These calculated values have been blurred a little, so none is exact

- monoclinic HfO2, substitutional Si on the Hf site adjacent to C occupying one O site: approximate HSE06 (remark: C_O–Si_Hf(+6) has rearranged away from the named sites; C_O–Si_Hf(+6) may not be converged) ε(+6/+4) − E_V 1.87 eV